Estimated by a model fitted to DFT

Crystal	Case	Theory	Remark	Result
baddeleyite-type HfO2	Ti on Hf's site next to interstitial Na	ML-HSE06	shallow levels aren't counted	energy of the 0/-1 transition above the valence band top 4.94 eV
Hf0.5Zr0.5O2 in hafnia's polar orthorhombic form, with Hf and Zr in alternate (001) planes	Li in place of one Zr atom next to a vacant Zr site	surrogate HSE06	shallow levels aren't counted	ε(-5/-7) above the valence band maximum 2.63 eV
silicon	Ag_Si-N_i complex	surrogate HSE06	shallow levels aren't counted	ε(+1/0) above the valence band maximum 0.21 eV
4H-SiC	nearest-neighbour pair of an interstitial N atom and a single Fe interstitial	surrogate HSE06	shallow levels aren't counted	+2/+1 level relative to the VBM 0.28 eV